These calculated values have been blurred a little, so none is exact

Within approximate HSE06, yttrium substituting for hafnium beside lutetium at a hafnium site in m-HfO2 is found to have a binding energy, neutral complex from neutral partners of 1.23 eV.